Q: What does ML-r²SCAN+rVV10 give for monolayer MoSi2N4 on Pt3Sn(111)?
A: The unrelaxed work of separation is 0.5 J/m².

Q: What does ML-r²SCAN+rVV10 give for the TiSe2–SnS monolayer interface?
A: The unrelaxed work of separation is 0.4 J/m².

Q: What does ML-r²SCAN+rVV10 give for monolayer MoSe2 on Ti2CCl2?
A: The unrelaxed work of separation is 0.3 J/m².

Q: What does ML-r²SCAN+rVV10 give for the In(101)–GeSe monolayer interface?
A: The unrelaxed work of separation is 0.5 J/m².

Q: What does ML-r²SCAN+rVV10 give for monolayer WSSe (Se side down) on RuAl(110)?
A: The unrelaxed work of separation is 1.1 J/m².

Q: What does ML-r²SCAN+rVV10 give for the NbSe2–h-BN monolayer interface?
A: The unrelaxed work of separation is 0.3 J/m².

Q: What does ML-r²SCAN+rVV10 give for monolayer GaTe on Os(10-10)?
A: The unrelaxed work of separation is 1.6 J/m².

Task: estimate the ML-r²SCAN+rVV10 result for the Mo(110)–arsenene monolayer interface.
Answer: unrelaxed work of separation 2.1 J/m²

Task: estimate the ML-r²SCAN+rVV10 result for monolayer InSe on TiN(100).
Answer: unrelaxed work of separation 0.6 J/m²

Q: What does ML-r²SCAN+rVV10 give for monolayer WSe2 on TaS2?
A: The unrelaxed work of separation is 0.4 J/m².

Task: estimate the ML-r²SCAN+rVV10 result for monolayer SnS on Hf(10-10).
Answer: unrelaxed work of separation 4.7 J/m²

Q: What does ML-r²SCAN+rVV10 give for the Pd(110)–SnSe2 monolayer interface?
A: The unrelaxed work of separation is 2.3 J/m².

Q: What does ML-r²SCAN+rVV10 give for the Cu3Au(111)–SnO monolayer interface?
A: The unrelaxed work of separation is 1.2 J/m².

Task: estimate the ML-r²SCAN+rVV10 result for monolayer MoS2 on Hf(0001).
Answer: unrelaxed work of separation 3.2 J/m²

Q: What does ML-r²SCAN+rVV10 give for monolayer SnO on graphite?
A: The unrelaxed work of separation is 0.2 J/m².

Q: What does ML-r²SCAN+rVV10 give for monolayer SnSe2 on ZrN(100)?
A: The unrelaxed work of separation is 2.4 J/m².

Q: What does ML-r²SCAN+rVV10 give for the TaN(100)–ZrSe3 monolayer interface?
A: The unrelaxed work of separation is 3.0 J/m².

Q: What does ML-r²SCAN+rVV10 give for the TiS2–WS2 monolayer interface?
A: The unrelaxed work of separation is 0.3 J/m².

Q: What does ML-r²SCAN+rVV10 give for the Cd(0001)–GeSe monolayer interface?
A: The unrelaxed work of separation is 0.5 J/m².

Task: estimate the ML-r²SCAN+rVV10 result for monolayer SnS2 on Pb(100).
Answer: unrelaxed work of separation 0.5 J/m²

Q: What does ML-r²SCAN+rVV10 give for monolayer SnO on Zn(0001)?
A: The unrelaxed work of separation is 0.4 J/m².

Q: What does ML-r²SCAN+rVV10 give for monolayer SnS on Ti(10-11)?
A: The unrelaxed work of separation is 4.9 J/m².

Task: estimate the ML-r²SCAN+rVV10 result for the Td-WTe2–BiOI monolayer interface.
Answer: unrelaxed work of separation 0.2 J/m²

Q: What does ML-r²SCAN+rVV10 give for monolayer α-In2Se3 (octahedral In down) on Y(0001)?
A: The unrelaxed work of separation is 6.1 J/m².

Q: What does ML-r²SCAN+rVV10 give for the Cu3Au(111)–GaS monolayer interface?
A: The unrelaxed work of separation is 0.5 J/m².

Task: estimate the ML-r²SCAN+rVV10 result for monolayer PtSe2 on TiN(100).
Answer: unrelaxed work of separation 1.0 J/m²

Q: What does ML-r²SCAN+rVV10 give for monolayer HfS2 on Sb(01-12)?
A: The unrelaxed work of separation is 0.3 J/m².

Task: estimate the ML-r²SCAN+rVV10 result for the Al(111)–WSSe monolayer (S side down) interface.
Answer: unrelaxed work of separation 0.4 J/m²

Q: What does ML-r²SCAN+rVV10 give for monolayer phosphorene on Ca2N?
A: The unrelaxed work of separation is 1.8 J/m².

Q: What does ML-r²SCAN+rVV10 give for the TiN(100)–ZrS3 monolayer interface?
A: The unrelaxed work of separation is 1.3 J/m².

Q: What does ML-r²SCAN+rVV10 give for the Ru(10-11)–MoSSe monolayer (S side down) interface?
A: The unrelaxed work of separation is 1.8 J/m².

Q: What does ML-r²SCAN+rVV10 give for the RuAl(110)–ZrS2 monolayer interface?
A: The unrelaxed work of separation is 2.0 J/m².